Estimates for ideal, clean interfaces

When a film of LaFeO₃(110) on Co₃O₄(111) is calculated with ML-r²SCAN+rVV10, the interface separation energy is 1.7 J/m^2.
When a film of TiAlN₂(110) [rock salt (100)] on PtGeSe(100) is calculated with ML-r²SCAN+rVV10 (remark: this method failed a lab check: work of separation), the interface separation energy is 1.9 J/m^2.
We ran ML-r²SCAN+rVV10 on a film of Cu(110) on rhombohedral Ga₂O₃(101̄1) (remark: this method failed a lab check: work of separation) and found that its interface separation energy is 1.6 J/m^2.
We ran ML-r²SCAN+rVV10 on a film of TiAlN₂(001) [rock salt (100)] on SiSe₂(010) (remark: this method failed a lab check: work of separation) and found that its interface separation energy is 0.7 J/m^2.
When a film of YSe(100) on CuAl₂(110) is calculated with ML-r²SCAN+rVV10, the interface separation energy is 1.6 J/m^2.
When a film of WC(101̄0) on CuSe₂(010) is calculated with ML-r²SCAN+rVV10, the interface separation energy is 1.4 J/m^2.
When a film of TaP(101) on Pb(100) is calculated with ML-r²SCAN+rVV10, the interface separation energy is 1.6 J/m^2.
We ran ML-r²SCAN+rVV10 on a film of Ca₃WO₆(101̄) on trigonal Si₃N₄(101̄0) and found that its interface separation energy is 3.4 J/m^2.
When a film of SnO₂(101) on RbDyO₂(0001) is calculated with ML-r²SCAN+rVV10, the interface separation energy is 0.6 J/m^2.
When Fd-3m MgSc2S4(110) on Cmcm Gd3NbO7(100) is calculated with ML-r²SCAN+rVV10, the interface separation energy is 1.8 J/m^2.
When Cmcm TaB(111) on I4/mmm SrGa4(103) is calculated with ML-r²SCAN+rVV10, the interface separation energy is 2.6 J/m^2.
We ran ML-r²SCAN+rVV10 on P6/mmm ZrB2(0001) on P63/mmc InSe(0001) (remark: this method failed a lab check: work of separation) and found that its interface separation energy is 2 J/m^2.
When Fd-3m YIr2(110) on Fm-3m LaMg3(110) is calculated with ML-r²SCAN+rVV10, the interface separation energy is 3.5 J/m^2.
We ran ML-r²SCAN+rVV10 on a film of NiTe₂(0001) on CaF₂(111) (remark: this method failed a lab check: work of separation) and found that its interface separation energy is 0.3 J/m^2.
When P6/mmm TaB2(10-12) on P63/mmc NiSb(0001) is calculated with ML-r²SCAN+rVV10, the interface separation energy is 3.8 J/m^2.
When a film of YB₄(100) on ZrGeO₄(001) is calculated with ML-r²SCAN+rVV10 (remark: this method failed a lab check: work of separation), the interface separation energy is 1.5 J/m^2.
We ran ML-r²SCAN+rVV10 on a film of rhombohedral LaAlO₃(011̄2) on Sr₃BiN(100) and found that its interface separation energy is 2.1 J/m^2.
We ran ML-r²SCAN+rVV10 on Sn(100) deposited on Zr-ended Zr₂SnC(0001) (remark: this method has passed no lab check, and failed one on pairs that react) and found that its work of interfacial separation per unit area is 3.2 J/m^2.
When a film of FePd(101) on LaMg₃(110) is calculated with ML-r²SCAN+rVV10, the interface separation energy is 2.9 J/m^2.
We ran ML-r²SCAN+rVV10 on Al(001) deposited on NiSi(111) (remark: this method has passed no lab check, and failed one on pairs that react) and found that its work of interfacial separation per unit area is 2.7 J/m^2.
When a film of HfRu(111) on Sb(0001) is calculated with ML-r²SCAN+rVV10, the interface separation energy is 3 J/m^2.
We ran ML-r²SCAN+rVV10 on a film of NbPd₃(101) on cubic TaN(100) and found that its interface separation energy is 3.1 J/m^2.
When a film of Mo(110) on Si₃Ge(210) [diamond structure (310)] is calculated with ML-r²SCAN+rVV10 (remark: this method failed a lab check: work of separation), the interface separation energy is 3.6 J/m^2.
When a film of Al(100) on PdSi(011) is calculated with ML-r²SCAN+rVV10, the interface separation energy is 2.1 J/m^2.
When a film of MgBe₂N₂(0001) on RbLaO₂(0001) is calculated with ML-r²SCAN+rVV10, the interface separation energy is 0.2 J/m^2.
We ran ML-r²SCAN+rVV10 on a film of SrCl₂(111) on Ba₃As₂O₈(0001) and found that its interface separation energy is 0.2 J/m^2.
When P6/mmm YCu5(0001) on R-3m Ca2PI(0001) is calculated with ML-r²SCAN+rVV10 (remark: this method failed a lab check: work of separation), the interface separation energy is 0.4 J/m^2.
We ran ML-r²SCAN+rVV10 on Ba(110) deposited on Li₂SiO₃(100) (remark: this method failed a lab check: a work of adhesion's change between two substrates) and found that its work of interfacial separation per unit area is 0.4 J/m^2.
We ran ML-r²SCAN+rVV10 on I41md NbAs(001) on P21/m TaSe3(001) and found that its interface separation energy is 3.2 J/m^2.
When a film of MoSi₂(001) on InSb(110) is calculated with ML-r²SCAN+rVV10 (remark: this method failed a lab check: work of separation), the interface separation energy is 1.2 J/m^2.
We ran ML-r²SCAN+rVV10 on a film of CoAl(110) on TiSi₂(001) (Cmcm) and found that its interface separation energy is 3.3 J/m^2.
When a film of ScAl₃(100) on ZrSi(010) is calculated with ML-r²SCAN+rVV10, the interface separation energy is 2.7 J/m^2.